Surrogate-model predictions

Q: What does surrogate HSE give for interstitial Cr paired with a Si atom occupying a Hf lattice site in ordered Hf0.5Zr0.5O2 (space group Pc) (an ordered alloy) (remark: shallow levels aren't counted)?
A: The transition level above valence band (0/-1) is 4.76 eV.

Task: estimate the ML-predicted HSE result for a P atom occupying a Zn lattice site paired with a K atom occupying an In lattice site in IGZO (space group P2/m) (an ordered alloy) (remark: shallow levels aren't counted).
Answer: transition level above valence band (+1/-1) 2.89 eV